Throughout this document, values are a machine-learned model's estimates of what the named functional would produce, not calculations or measurements. Some random noise has been added.

The relaxed adhesion energy (work per area to split the interface, minimized over which surface keeps the impurity) for W(110)/Si-terminated FeSi-type CoSi(111) with 4.0e14 atoms/cm² of carbon between film and substrate (remark: not checked against measurements), according to ML-r2SCAN, is 3.78 J/m^2.
Q: What is the ML-HSE06 association energy (> 0 is attractive) for neutral pair from neutral constituents for the Ta_i–C_i center in boron nitride (#216)? A: 2.99 eV.
According to ML-HSE06, the interstitial trapping energy for diamond-cubic Ge (Fd-3m) containing interstitial oxygen attached to a vacancy decorated with four C on adjacent substitutional sites (remark: all defects neutral) equals about 1.7 eV.
We report the ML-HSE06 binding energy (positive if they attract) (between neutral defects) for the complex formed by an interstitial lithium atom and a substitutional carbon impurity in Ge as 0.3 eV.
The short answer is that the ML-r2SCAN solute segregation energy (energy with the dopant at its preferred interface site less that with it in the semiconductor) for ZrMo2 on Si(110) with one hydrogen atom in an interstitial position at the interface (remark: an idealized interface) is -1.1 eV.
The short answer is that the ML-HSE06 trapping energy (energy released when the neutral cluster binds one more neutral interstitial) for an interstitial vanadium atom added to a vacancy with one Be on neighbouring lattice sites in diamond cubic Si (Fd-3m) is 3.0 eV.
With the ML-HSE06 functional, the full dissociation energy (cost of separating the cluster into a vacancy and individual dopants, all neutral) for the vacancy-centred As4V cluster in Si-I works out to 7.20 eV.
What does ML-HSE06 give for the full dissociation energy (cost of separating the cluster into a vacancy and individual dopants, all neutral) of a single MgC3V defect in diamond cubic silicon (Fd-3m, No. 227)? 4.1 eV.
ML-r2SCAN puts the relaxed work of adhesion for a film of Au(111) on rutile-type IrO2(110) with an amount of boron equivalent to 1.07 ML at the interface (remark: not checked against measurements) at 1.2 J/m^2.
Q: What is the ML-r2SCAN minimum segregation energy (interface minus semiconductor interior, at the most favourable site) for PdIn on Ge(100) with substitutional tin at the interface (remark: an idealized interface)? A: -0.15 eV.
Evaluating the pair binding energy (energy released on pairing) for neutral defects for a nearest-neighbor Na_Ti–N_i pair in antiferrodistortive STO with ML-HSE06 gives about 1.9 eV.
In the ML-r2SCAN+rVV10 description of the Pt(111)/rutile-type IrO2(110) interface with hydrogen impurities at 8.8e14 cm⁻² (remark: this method has passed no lab check, and failed one on pairs that react), the relaxed separation energy per unit area is 1.0 J/m^2.
For Cr(110) on Fe2P-type Pd2Si(11-21) with silicon impurities at 1.2e15 cm⁻² between them (remark: this method has passed no lab check, and failed one on pairs that react), we find the ML-r2SCAN+rVV10 relaxed adhesion energy (work per area to split the interface, minimized over which surface keeps the impurity) to be 2.43 J/m^2.
The binding energy (neutral defects, energy cost of separating the pair) obtained with ML-HSE06 for the Ni–vacancy complex (NiZr–VZr) in baddeleyite (O₂Zr) is 0.01 eV.
The ML-HSE06 prediction for the Eb for neutral defects (positive = bound) of a Cu-for-Ge substitution neighboring an interstitial S atom in zinc blende SiGe (ordered mixed crystal) is 1.2 eV.
Using ML-r2SCAN, we find that the work of adhesion (energy per area to part the interface into relaxed surfaces, leaving the impurity where the energy is lower) for a layer of Mo(110) on a substrate of antifluorite-type Na2O(111) with 1.2e15 atoms/cm² of carbon sandwiched between them (remark: not checked against measurements) is 1.1 J/m^2.
Based on ML-r2SCAN, the interface segregation energy (lowest-energy interface site minus semiconductor bulk site) for tellurium substituting for Si at the interface that Si(100) forms with Zr0.9Al0.1O1.95 (remark: an idealized interface; a learned potential made the glass) is estimated at -0.8 eV.
